Rough figures, taken from calculations and perturbed at random

YAG (#230), Li_i diffusion, garnet, charge state +1 by approximate DFT-r2SCAN -> migration barrier (in all three dimensions) 0.26 eV